zinc gallium telluride (ZnGa<sub>2</sub>Te<sub>4</sub>) [I-4] (temperature: 300) was studied in ML-r²SCAN, where its mean κ<sub>lat</sub> at 300 K with no phonon–isotope scattering (r2SCAN phonon BTE) equals 5.7 W/m-K.

Within ML-r²SCAN, Na<sub>5</sub>AgAsP (017) [Imm2] is found to have a γ<sub>surf</sub> of 0.40 J/m^2.

Within ML-r²SCAN+rVV10 with HSE06 band edges, the antimony telluride (0001) (R-3m)/AlGa<sub>3</sub>N<sub>4</sub> (010) (Cm) [wurtzite (11-20)] interface is found to have a barrier height for holes going from Sb<sub>2</sub>Te<sub>3</sub> to AlGa<sub>3</sub>N<sub>4</sub> of 1.30 eV.

Within ML-r²SCAN+rVV10, Cu7Zn4Ge [P-1] is found to have an estimated band gap of 0.00 eV.